Machine-learning estimates, not calculations

* ferroelectric orthorhombic hafnium dioxide, Re–Sr complex (Re_{Hf}–Sr_{Hf}): ML-predicted HSE06 pairing energy (neutral pair from neutral constituents, isolated defects minus complex) 5.14 eV
* low quartz (silicon dioxide), K–Li complex (K_{Si}–Liᵢ): estimated HSE06 pairing energy ((K_{Si}–Liᵢ) (q = +1) from K_{Si} (q = 0) + Liᵢ (q = +1), isolated defects minus complex) 1.39 eV
* Sc2O3 in Ia-3, S migration by the vacancy mechanism, bixbyite, on O's site, paired with a vacancy of O, charge +2: surrogate r2SCAN migration barrier 1.93 eV
* WC-type tantalum mononitride, vacancy-assisted diffusion of substitutional Sr on N sites: surrogate r2SCAN migration barrier 4.5 eV